# Output of a DFT surrogate for real and hypothetical materials

With ML-HSE06 + spin-orbit coupling, we obtain for the InxGa1−xAs (x = 0.1875)/GaAs1−xSbx (x = 0.25) heterojunction on InP(001) (remark: this method failed a lab check) a conduction band offset E_c(GaAs0.75Sb0.25) − E_c(In0.1875Ga0.8125As) of 0.18 eV.
Calculations on the InAs/Al0.625Ga0.375As0.3125Sb0.6875 heterojunction on In0.77Ga0.23P(110) with ML-HSE06 + spin-orbit coupling (remark: this method failed a lab check) yield a conduction band offset E_c(Al0.625Ga0.375As0.3125Sb0.6875) − E_c(InAs) of 0.79 eV.
With ML-HSE06 + spin-orbit coupling, we obtain for the MgS1−xTex (x = 0.0625)/In0.625Al0.25Ga0.125As0.1875P0.8125 heterojunction on MgS(110) (remark: this method failed a lab check) a conduction band offset E_c(In0.625Al0.25Ga0.125As0.1875P0.8125) − E_c(MgS0.9375Te0.0625) of -0.39 eV.
Calculations on AlAs0.875Sb0.125/AlP0.625Sb0.375 on GaAs(001) with ML-HSE06 + spin-orbit coupling (remark: this method failed a lab check) yield a conduction band offset E_c(AlP0.625Sb0.375) − E_c(AlAs0.875Sb0.125) of -0.08 eV.
Calculations on the GaP1−xSbx (x = 0.375)/ZnxCd1−xSe (x = 0.8125) heterojunction on Si0.5625Ge0.4375(110) with ML-HSE06 + spin-orbit coupling (remark: this method failed a lab check) yield a conduction band offset E_c(Zn0.8125Cd0.1875Se) − E_c(GaP0.625Sb0.375) of -0.18 eV.
Calculations on the AlAs1−xPx (x = 0.5625)/GaAs1−xPx (x = 0.6875) heterojunction on AlAs0.1875P0.8125(110) with ML-HSE06 + spin-orbit coupling (remark: this method failed a lab check) yield a conduction band offset E_c(GaAs0.3125P0.6875) − E_c(AlAs0.4375P0.5625) of 0.56 eV.
With ML-HSE06 + spin-orbit coupling, we obtain for Zn0.9375Mg0.0625S0.9375Te0.0625/Al0.0625Ga0.9375As0.75Sb0.25 on ZnSe(001) (remark: this method failed a lab check) a conduction band offset E_c(Al0.0625Ga0.9375As0.75Sb0.25) − E_c(Zn0.9375Mg0.0625S0.9375Te0.0625) of -0.08 eV.
With ML-HSE06 + spin-orbit coupling, we obtain for the MgxZn1−xO (x = 0.375)/AlxGa1−xN (x = 0.5) heterojunction on GaN(0001) (remark: this method failed a lab check) a conduction band offset E_c(Al0.5Ga0.5N) − E_c(Mg0.375Zn0.625O) of 0.43 eV.
Calculations on AlAs0.9375P0.0625/In0.1875Ga0.8125As on GaAs(001) with ML-HSE06 + spin-orbit coupling (remark: this method failed a lab check) yield a conduction band offset E_c(In0.1875Ga0.8125As) − E_c(AlAs0.9375P0.0625) of -0.27 eV.
With ML-HSE06 + spin-orbit coupling, we obtain for the AlAs1−xSbx (x = 0.375)/Al0.375Ga0.625As0.0625Sb0.9375 heterojunction on InP(001) (remark: this method failed a lab check) a conduction band offset E_c(Al0.375Ga0.625As0.0625Sb0.9375) − E_c(AlAs0.625Sb0.375) of 0.19 eV.
Calculations on the GaAs1−xPx (x = 0.1875)/In0.25Ga0.75As0.625Sb0.375 heterojunction on InAs(110) with ML-HSE06 + spin-orbit coupling (remark: this method failed a lab check) yield a conduction band offset E_c(In0.25Ga0.75As0.625Sb0.375) − E_c(GaAs0.8125P0.1875) of 0.18 eV.
With ML-HSE06 + spin-orbit coupling, we obtain for In0.3125Al0.4375Ga0.25N/GaN on ZnO(0001) (remark: this method failed a lab check) a conduction band offset E_c(GaN) − E_c(In0.3125Al0.4375Ga0.25N) of 0.32 eV.
Calculations on the GaAs1−xPx (x = 0.9375)/AlxGa1−xAs (x = 0.625) heterojunction on GaAs0.8125P0.1875(110) with ML-HSE06 + spin-orbit coupling (remark: this method failed a lab check) yield a conduction band offset E_c(Al0.625Ga0.375As) − E_c(GaAs0.0625P0.9375) of 0.02 eV.
Calculations on the Ge/AlxGa1−xAs (x = 0.625) heterojunction on In0.125Ga0.875As(001) with ML-HSE06 + spin-orbit coupling (remark: this method failed a lab check) yield a conduction band offset E_c(Al0.625Ga0.375As) − E_c(Ge) of 0.30 eV.
With ML-HSE06 + spin-orbit coupling, we obtain for InAs/Al0.5Ga0.5As0.75P0.25 on In0.875Ga0.125As(001) (remark: this method failed a lab check) a conduction band offset E_c(Al0.5Ga0.5As0.75P0.25) − E_c(InAs) of 0.71 eV.
With ML-HSE06 + spin-orbit coupling, we obtain for the CdxMg1−xSe (x = 0.9375)/Hg0.0625Cd0.9375S0.25Se0.75 heterojunction on ZnTe(001) (remark: this method failed a lab check) a conduction band offset E_c(Hg0.0625Cd0.9375S0.25Se0.75) − E_c(Cd0.9375Mg0.0625Se) of -0.14 eV.
With ML-HSE06 + spin-orbit coupling, we obtain for the InP/In0.1875Al0.8125As0.6875Sb0.3125 heterojunction on InP(110) (remark: this method failed a lab check) a conduction band offset E_c(In0.1875Al0.8125As0.6875Sb0.3125) − E_c(InP) of 0.65 eV.
With ML-HSE06 + spin-orbit coupling, we obtain for In0.375Al0.625As/Cd0.5Mg0.5S0.4375Se0.5625 on Zn0.125Cd0.875Se(001) (remark: this method failed a lab check) a conduction band offset E_c(Cd0.5Mg0.5S0.4375Se0.5625) − E_c(In0.375Al0.625As) of -0.17 eV.
Calculations on the In0.5Ga0.5As0.5625P0.4375/In0.5625Al0.25Ga0.1875As0.8125P0.1875 heterojunction on In0.3125Al0.6875As(110) with ML-HSE06 + spin-orbit coupling (remark: this method failed a lab check) yield a conduction band offset E_c(In0.5625Al0.25Ga0.1875As0.8125P0.1875) − E_c(In0.5Ga0.5As0.5625P0.4375) of 0.11 eV.
With ML-HSE06 + spin-orbit coupling, we obtain for Si0.25Ge0.75/In0.625Al0.375As0.6875Sb0.3125 on In0.375Al0.625As(001) (remark: this method failed a lab check) a conduction band offset E_c(In0.625Al0.375As0.6875Sb0.3125) − E_c(Si0.25Ge0.75) of 0.20 eV.
With ML-HSE06 + spin-orbit coupling, we obtain for Si0.28125Ge0.71875/Al0.5625Ga0.4375As on Al0.5625Ga0.4375As(001) (remark: this method failed a lab check) a conduction band offset E_c(Al0.5625Ga0.4375As) − E_c(Si0.28125Ge0.71875) of 0.30 eV.
With ML-HSE06 + spin-orbit coupling, we obtain for the Al0.9375Ga0.0625As0.125P0.875/AlxGa1−xAs (x = 0.25) heterojunction on GaAs(001) (remark: this method failed a lab check) a conduction band offset E_c(Al0.25Ga0.75As) − E_c(Al0.9375Ga0.0625As0.125P0.875) of 0.45 eV.
With ML-HSE06 + spin-orbit coupling, we obtain for the In0.4375Ga0.5625As0.4375Sb0.5625/In0.125Al0.875As0.1875Sb0.8125 heterojunction on Zn0.75Cd0.25Te(001) (remark: this method failed a lab check) a conduction band offset E_c(In0.125Al0.875As0.1875Sb0.8125) − E_c(In0.4375Ga0.5625As0.4375Sb0.5625) of 0.96 eV.
Calculations on AlAs/In0.375Ga0.625As on GaAs(001) with ML-HSE06 + spin-orbit coupling (remark: this method failed a lab check) yield a conduction band offset E_c(In0.375Ga0.625As) − E_c(AlAs) of -0.43 eV.